Surrogate-model predictions

1. cubic Y2O3 (Ia-3), substitutional Sn on the Y site in the first coordination shell of interstitial H: surrogate HSE06 (remark: shallow levels aren't counted) thermodynamic charge transition level (+2/0) from the valence band 3.04 eV
2. bixbyite Sc2O3, O-site Cl with an adjacent O vacancy in the +1 charge state: ML-HSE06 migration barrier 3.12 eV
3. monoclinic HfO2 (P21/c), nearest-neighbor pair of an extra, interstitial oxygen atom and yttrium substituting for hafnium: ML-predicted HSE06 reaction energy gain for Y_Hf(0) + O_i(+2) → Y_Hf–O_i(+2) 0.72 eV
4. wurtzite GaN (P63mc), vacant N site in the first coordination shell of substitutional F on the N site: surrogate HSE06 (remark: shallow levels aren't counted) ε(+1/0) − E_V 2.98 eV
5. α-quartz SiO2, I-on-O substitution with the N_i defect as its nearest neighbour: ML-HSE06 neutral binding energy 4.08 eV
6. sinoite (Si2N2O), F occupying one N site next to the Y_Si substitutional defect: estimated HSE06 binding energy (positive if they attract) (F_N(0) + Y_Si(-1) → F_N–Y_Si(-1)) 1.39 eV
7. HfZrO4 (Pc), Be on the Zr sublattice paired with the Al-on-Zr substitution at nearest-neighbour distance, an ordered alloy: ML-predicted HSE06 defect-pair binding energy for Al_Zr(-1) + Be_Zr(0) → Al_Zr–Be_Zr(-1) 1.16 eV
8. α-Al2O3, Zr on the Al site beside an As_O substitution: ML-estimated HSE06 binding energy in the neutral charge state 3.63 eV
9. La2O3, interstitial C atom [+2], hexagonal: ML-estimated r2SCAN energy barrier for diffusion (excluding formation) 1.41 eV
10. rutile SnO2, vacancy of Sn next to interstitial Cl: ML-predicted HSE06 E_B (neutral) 3.82 eV
11. crystalline InGaZnO4, with Ga and Zn ordered in rows, nearest-neighbor pair of La at a Zn site and a Cd atom occupying an In site: surrogate HSE06 binding energy (positive if they attract) (Fermi level at the conduction band's bottom) 0.42 eV
12. BN (F-43m), complex of the Ga_N substitutional defect and interstitial Fe at nearest-neighbour separation: estimated HSE06 (remark: shallow levels aren't counted) thermodynamic charge transition level (+3/+2) from the valence band 0.34 eV
13. quartz-type GeO2, nearest-neighbor pair of substitutional lithium on the germanium sublattice and aluminum replacing a germanium atom: estimated HSE06 (remark: shallow levels aren't counted) -3/-4 thermodynamic level (from VBM) 4.63 eV
14. wurtzite ZnO, Al on Zn's site next to B on Zn's site: ML-predicted HSE06 binding energy (positive if they attract) (Al_Zn(+1) + B_Zn(+1) → Al_Zn–B_Zn(+2)) -0.49 eV
15. 3C-SiC, nearest-neighbor pair of a Be_Si substitution and substitutional B on the C sublattice: surrogate HSE06 neutral-state association energy 1.7 eV
16. molybdenite (MoS2) (P63/mmc), Hf at a site normally held by Mo with one Ni atom in an interstitial position as its nearest neighbour: surrogate HSE06 binding energy evaluated at mid-gap 1.11 eV
17. In2O3 (Ia-3), Ni atom at an interstitial site in the +1 charge state, bixbyite: surrogate r2SCAN migration barrier 0.75 eV
18. silicon, Ni atom at an interstitial site beside S on the Si site: ML-estimated HSE06 binding energy (positive if they attract) (S_Si(0) + Ni_i(0) → S_Si–Ni_i(0)) 0.43 eV
19. cuprite (Cu2O), nearest-neighbor pair of Zr at a Cu site and a S_O substitution: ML-predicted HSE06 defect-pair binding energy for S_O(0) + Zr_Cu(0) → S_O–Zr_Cu(0) 0.11 eV
20. β-Ga2O3, Ni_i defect in the first coordination shell of one F atom in place of a host O atom: surrogate HSE06 Fermi-level-dependent binding energy at mid-gap -0.82 eV
21. TiO2 (P42/mnm), +3 state of As_i, rutile: ML-predicted HSE06 rate-limiting migration barrier 1.42 eV
22. fluorite CaF2, carbon substituting for fluorine next to an iodine atom occupying a fluorine site: ML-HSE06 complex binding energy, C_F(-1) + I_F(0) → C_F–I_F(-1) 1.61 eV
23. m-ZrO2, complex of chlorine on the oxygen site and hafnium in place of one zirconium atom: estimated HSE06 (remark: shallow levels aren't counted) ε(+1/0) − E_V 4.77 eV
24. AlN (P63mc), vacancy-mediated phosphorus diffusion, wurtzite, on N's site, paired with a vacancy of N, charge -1: ML-predicted r2SCAN kinetic barrier to long-range diffusion 4.93 eV
25. antiferrodistortive SrTiO3, complex of B substituting for Ti and La replacing a Sr atom: surrogate HSE06 binding energy at E_F = the conduction band's bottom -0.02 eV
26. β-Si3N4, O_i interstitial beside Y replacing a Si atom: ML-predicted HSE06 binding energy (positive if they attract) (Fermi level at the conduction band's bottom) -3.15 eV
27. zinc-blende GaAs, Li on Ga's site next to a vacancy of Ga: estimated HSE06 (remark: shallow levels aren't counted) 0/-1 level relative to the VBM 0.29 eV
28. InP, Pt_int in the +1 charge state, zinc-blende: surrogate r2SCAN migration energy 0.6 eV
29. zinc-blende SiGe (F-43m), complex of P at a Si site and interstitial K, an ordered alloy: ML-estimated HSE06 energy gain upon P_Si(+1) + K_i(+1) → P_Si–K_i(+2) -0.34 eV